Output of a DFT surrogate:

ML-r2SCAN meta-GGA run on MnFe4Zr(10-3) slab in P-1 finished: work function = 3.97 eV
ML-r2SCAN+rVV10 run on NiSi2 (111) (Fm-3m) on TiO2 (100) (P42/mnm) (remark: this method failed a lab check) finished: separation work = 0.91 J/m²
ML-r2SCAN with hybrid band edges run on amorphous Sr0.8Ta0.2O1.11N0.12 on 4H-SiC (remark: a learned potential made the glass; this method failed a lab check) finished: electron barrier from the semiconductor into the insulator = -0.43 eV
ML-r2SCAN meta-GGA run on GdHf2Ga3(10-12) slab in P-3m1 finished: F adsorption energy (r2SCAN) = -2.56 eV
ML-r2SCAN and HSE06 run on Gd2AlZn4GaCu4O14 in P-1 finished: ε(0) = 12.8
ML-r2SCAN+U run on HgNiV4O12 in P-1 finished: modulus of elasticity in shear = 31.6 GPa
ML-r2SCAN+U run on Ce3Mn5Cl9F15 in Cc finished: effective mass of electrons = 17.2 m_0
ML-r2SCAN meta-GGA run on amorphous Si71Ti29 oxide (remark: a learned potential made the glass) finished: total dielectric constant (electronic + ionic) = 6.00